Surrogate-model predictions for materials that may not exist

When rubidium hexafluorogermanate (Fm3̄m, no. 225) is calculated with ML-HSE06, the optical dielectric constant is 1.90.
When Rb2MoO4 (R-3) (at 300 K) is calculated with ML-r2SCAN, the monoisotopic lattice thermal conductivity is 0.63 W/m·K.